Estimates, from a fitted model

Columns: ML-estimated band gap [eV]; ML-estimated average atomic volume [Å³/atom]; ML-estimated thermal conductivity k [W/(cm K)]; ML-estimated static permittivity; ML-estimated Vickers hardness H_V [gigapascals]
Sn2SbS1.17Se0.83I3 | 1.56, 33, 0.00460, 36.7, 0.76
KNdO2 [No. 141] | 5.09, 17.6, 0.0385, 14.4, 3.73
GeS4Sn2 | 1.93, 25, 0.0108, 20.4, 1.10
HfGeTe3.75S0.25 | 0.57, 28, 0.0090, 25.4, 2.03
Bi1.98Sn0.02Te2Se | 0.28, 32, 0.0087, 90, 0.98
I2O11P8 | 3.85, 18.7, 0.0260, 6.2, 2.41
CsErGeS4 [P212121] | 3.20, 27, 0.0101, 10.3, 2.24
Zr0.2Hf6.8O8N4 | 3.71, 11.9, 0.0463, 20.0, 17.3
Fe2O11Pt4 [No. 15] | 1.31, 10.9, 0.138, 14.4, 10.2
Cs2SnBr1.5Cl4.5 | 3.99, 32, 0.0064, 6.5, 0.69
SbN0.06O1.94 | 3.23, 13.5, 0.0314, 17.3, 7.3
Rb3HoBr6 | 5.28, 39, 0.0067, 6.1, 0.354
cesium hexabromoselenate(IV) (Cs2SeBr6) | 2.19, 34, 0.00498, 7.8, 0.76
MnO6Y2Zn | 2.22, 11.1, 0.0248, 18.0, 10.5
H3O9S2Tb | 7.28, 11.4, 0.0157, 7.0, 2.35
BiO12Sr3V3 | 2.64, 14.8, 0.0147, 14.6, 4.41
Ba1.93Ca0.07NiWO6 | 3.21, 13.1, 0.0344, 17.0, 8.7
GeP0.02V0.98O4 | 2.04, 10.9, 0.056, 17.8, 10.0
La2.6Ca0.4O4 | 5.37, 16.5, 0.0208, 25.7, 6.9
Al0.08SbGa0.92 | 0.82, 29, 0.131, 15.4, 4.28
Bi1.43Ga0.57Te3 | 0.26, 32, 0.0076, 96, 0.92
K5Er2Te6 | 1.87, 38, 0.0098, 9.3, 0.81
ISeTb [No. 62] | 2.67, 34, 0.0140, 10.3, 1.50
CdAl1.7In0.3S4 [No. 82] | 3.63, 23, 0.0187, 8.1, 2.74
CrDy2O7Ta | 3.13, 11.9, 0.0235, 19.9, 10.9
Nb3O8 | 3.28, 14.0, 0.0364, 26.6, 6.9
BaGeMgS4 | 3.45, 25, 0.0127, 9.8, 2.39
KRb2I6 | 1.97, 46, 0.00448, 7.3, 0.422
I3Mn4Sb2 | 1.73, 29, 0.0126, 13.8, 1.59
Br6NaRb2Sb | 2.40, 36, 0.00344, 10.5, 0.62
RbTe2PH10C4F6 | 3.33, 13.3, 0.0102, 4.42, 1.22
BrClFe | 3.57, 24, 0.0211, 5.8, 1.12